We used a machine-learned model to estimate what the named method would give for every value below; these are not calculations or measurements. Some random noise has been added.

According to estimated HSE06, the neutral binding energy (referenced to the two isolated neutral defects, positive if pairing is favoured) for the nearest-neighbour configuration of the Ag_i defect and Be on the Zn sublattice in ZnS (F-43m) equals about 0.7 eV.
Question: For zinc-blende CdTe containing a single Li interstitial and the Mg-on-Cd substitution as nearest neighbours, what is the binding energy (energy released when two neutral defects form a neutral pair) in estimated HSE06? Answer: 0.8 eV.
Result for As on the O sublattice adjacent to an extra Ru atom between lattice sites in cuprite Cu2O, estimated HSE06 level, binding energy (neutral pair relative to its separate neutral parts, positive if bound): 2.38 eV.
Turning to the nearest-neighbour pair of one Si atom in place of a host Al atom and Sb on the N sublattice in AlN (remark: all defects neutral), the estimated HSE06 pair binding energy amounts to 0.3 eV.
Entry for Hf at a site normally held by Al and Au substituting for La on neighbouring sites in LaAlO3 (R-3c) (remark: all defects neutral): estimated HSE06 binding energy = 4.47 eV.
Our estimated HSE06 estimate of the defect-pair binding energy for La occupying one Al site in the first coordination shell of Sb substituting for As in AlAs (remark: all defects neutral) is about 0.5 eV.
For substitutional Li on the Hf site and the O vacancy in adjacent positions in the monoclinic HfO2 lattice, the binding energy (separated minus paired, all defects neutral) at the estimated HSE06 level of theory is 6.81 eV.
What does estimated HSE06 give for the pair binding energy (energy of the isolated neutral defects minus that of the neutral pair) of hexagonal La2O3 with As at a site normally held by La sitting right next to a single F atom replacing O? 0.9 eV.
We consider interstitial Co and Ti on the Ge sublattice in adjacent positions in the quartz-type GeO2 lattice, for which the estimated HSE06 neutral-pair binding energy (positive when the pair is more stable than its separate neutral parts) is 1.0 eV.
The short answer is that the estimated HSE06 neutral-state binding energy for one Al atom in place of a host Mg atom adjacent to an interstitial Cu atom in rock-salt MgO is about 1.1 eV.
At the estimated HSE06 level, the pairing energy (isolated neutral defects minus neutral pair, positive if bound) for the first-neighbour pair formed by C at an interstitial site and the P_Sn substitutional defect in rutile SnO2 is 3.7 eV.
Property: defect-pair binding energy (all species neutral, positive for attraction); system: an interstitial Na atom adjacent to C substituting for Al in AlAs (F-43m); estimated HSE06 value: 0.38 eV.
Here the defect-pair binding energy for a complex of the Al-on-Hf substitution and the Sb-on-O substitution at nearest-neighbour separation in HfSiO4 (I41/amd) (remark: all defects neutral) is given by estimated HSE06 as 3.80 eV.
